compound & theory & remark & unrelaxed W_ad [J/m^2] \\
\hline
interface between crystalline TaVN₂ and a-Al₂O₃, interfacial oxygen 7 nm⁻² & ML-r²SCAN & a learned potential made the glass & 3.32 \\
interface between crystalline Pt₃AlC₄ and a-ZrO₂ & ML-r²SCAN & a learned potential made the glass & 2.40 \\
interface between Mg₃Sb and a-HfO₂ & ML-r²SCAN & a learned potential made the glass & 1.95 \\
interface between largely disordered NiTa and a-HfO₂ & ML-r²SCAN & a learned potential made the glass & 3.52 \\
interface between RuZr and a-Al₂O₃ & ML-r²SCAN & a learned potential made the glass & 2.93 \\
interface between largely disordered BaW and a-HfO₂, interfacial oxygen 4.5 nm⁻² & ML-r²SCAN & a learned potential made the glass & 2.60 \\
crystalline Hf3MoC4 on amorphous HfO2 & ML-r²SCAN & a learned potential made the glass & 2.03 \\
largely disordered Au3Al on amorphous Al2O3 & ML-r²SCAN & a learned potential made the glass & 1.48 \\